Estimates for ideal, clean interfaces

When a film of ErMg(110) [Pm-3m] on Rh(110) [Fm-3m] is calculated with ML-r2SCAN+rVV10, the interfacial work of separation is 4.65 J/m^2.

We ran ML-r2SCAN+rVV10 on a film of Ru2Si(100) [Pnma] on PdSi(101) [Pnma] and found that its interfacial work of separation is 3.89 J/m^2.

When a film of AlNbO4(110) [C2/m] on CuCl(110) [F-43m] is calculated with ML-r2SCAN+rVV10, the interfacial work of separation is 0.55 J/m^2.

When a film of MgAu(111) [Pm-3m] on NiGe(101) [Pnma] is calculated with ML-r2SCAN+rVV10, the interfacial work of separation is 2.06 J/m^2.

We ran ML-r2SCAN+rVV10 on Fm-3m Yb(100) on P63/mmc Nd(0001) and found that its interfacial work of separation is 1.49 J/m^2.

We ran ML-r2SCAN+rVV10 on P4/nmm AgLaOS(001) on Pnma PbBi2S4(001) and found that its interfacial work of separation is 1.02 J/m^2.

We ran ML-r2SCAN+rVV10 on a film of ZrS(001) [P4/nmm] on ZrPtGe(100) [Pnma] and found that its interfacial work of separation is 2.01 J/m^2.

We ran ML-r2SCAN+rVV10 on the Co(0001)/anti-rutile-type Ti2N(101) interface (remark: this method has passed no lab check, and failed one on pairs that react) and found that its interfacial work of separation is 3.31 J/m^2.

When AgMg(110) on SiC(11−20) (4H structure) is calculated with ML-r2SCAN+rVV10 (remark: this method failed its lab check), the interfacial work of separation is 2.02 J/m^2.

When a film of BaTiO3(110) [P4mm] on SrCN2(11-20) [R-3m] is calculated with ML-r2SCAN+rVV10, the interfacial work of separation is 1.08 J/m^2.

When a film of MnAl(001) [P4/mmm] on LaPb3(100) [Pm-3m] is calculated with ML-r2SCAN+rVV10, the interfacial work of separation is 2 J/m^2.

We ran ML-r2SCAN+rVV10 on a film of ThSe(100) [Fm-3m] on LaSeF(10-14) [P6_3/mmc] (remark: this method failed a lab check: work of separation) and found that its interfacial work of separation is 1.03 J/m^2.

When Pnma IrSi(011) on Cmc21 Zn2PN3(100) is calculated with ML-r2SCAN+rVV10 (remark: this method failed a lab check: work of separation), the interfacial work of separation is 2 J/m^2.

When a film of Al(111) [Fm-3m] on Er2O2Se(0001) [P-3m1] is calculated with ML-r2SCAN+rVV10 (remark: this method failed a lab check: work of separation), the interfacial work of separation is 1.19 J/m^2.

We ran ML-r2SCAN+rVV10 on P63/m Ti3Se4(10-10) on Fm-3m Pb(100) and found that its interfacial work of separation is 0.85 J/m^2.

When a film of CuAl2(101) [I4/mcm] on LaScO3(100) [Pnma] is calculated with ML-r2SCAN+rVV10 (remark: this method failed a lab check: work of separation), the interfacial work of separation is 1.44 J/m^2.

We ran ML-r2SCAN+rVV10 on a film of Cu(100) [Fm-3m] on Bi2SiO5(100) [Cmc2_1] (remark: this method failed a lab check: work of separation) and found that its interfacial work of separation is 1.33 J/m^2.

We ran ML-r2SCAN+rVV10 on P21/m MoTe2(001) on C2/m BaBiO3(111) (remark: this method failed a lab check: work of separation) and found that its interfacial work of separation is 0.5 J/m^2.

We ran ML-r2SCAN+rVV10 on Pnnm Ti2Se(100) on Fm-3m NaBr(110) (remark: this method failed a lab check: work of separation) and found that its interfacial work of separation is 0.62 J/m^2.

We ran ML-r2SCAN+rVV10 on P63/mmc SrIn2P2(0001) on Fm-3m K2SnCl6(110) and found that its interfacial work of separation is 0.91 J/m^2.

We ran ML-r2SCAN+rVV10 on a film of PdTe(10-11) [P6_3/mmc] on NaF(100) [Fm-3m] (remark: this method failed a lab check: work of separation) and found that its interfacial work of separation is 0.22 J/m^2.

We ran ML-r2SCAN+rVV10 on a film of PbTe(110) [Fm-3m] on DyNiSb(110) [F-43m] and found that its interfacial work of separation is 1.54 J/m^2.

When P63/mmc Dy(0001) on I41/amd YSi2(103) is calculated with ML-r2SCAN+rVV10, the interfacial work of separation is 2.43 J/m^2.

When Pnma LaGaO3(001) on R3m BaTiO3(11-20) is calculated with ML-r2SCAN+rVV10, the interfacial work of separation is 2.83 J/m^2.

We ran ML-r2SCAN+rVV10 on the Pt(111)/Ti-terminated Mn5Si3-type Ti5Si3(0001) interface (remark: this method has passed no lab check, and failed one on pairs that react) and found that its interfacial work of separation is 5.46 J/m^2.

When a film of Bi(01-12) [R-3m] on Co2Si(100) [Pnma] is calculated with ML-r2SCAN+rVV10, the interfacial work of separation is 2.56 J/m^2.

We ran ML-r2SCAN+rVV10 on a film of CaAg(111) [Cmcm] on AgAlO2(10-10) [P6_3/mmc] (remark: this method failed a lab check: work of separation) and found that its interfacial work of separation is 1.69 J/m^2.

We ran ML-r2SCAN+rVV10 on a film of Cu(111) [Fm-3m] on NdCd(111) [Pm-3m] and found that its interfacial work of separation is 2.33 J/m^2.

We ran ML-r2SCAN+rVV10 on a film of Nb3Pt(100) [Pm-3n] on Cu3Au(100) [Pm-3m] and found that its interfacial work of separation is 4.21 J/m^2.

When a film of TaN(100) [Fm-3m] on Cu2ZnSiS4(110) [Pmn2_1] is calculated with ML-r2SCAN+rVV10 (remark: this method failed a lab check: work of separation), the interfacial work of separation is 1.02 J/m^2.

When a film of ScSi(010) [Cmcm] on Cr2AlC(10-10) [P6_3/mmc] is calculated with ML-r2SCAN+rVV10, the interfacial work of separation is 1.81 J/m^2.

We ran ML-r2SCAN+rVV10 on a film of HfRu(111) [Pm-3m] on Pd13Te3(111) [Fd-3m] and found that its interfacial work of separation is 4.91 J/m^2.